Surrogate-model predictions for possibly hypothetical materials

When Tl$_2$VBr$_4$F$_2$ in C2/m, no. 12 is calculated with ML-r2SCAN+U+rVV10, the m$_h$* is 1.5 mₑ.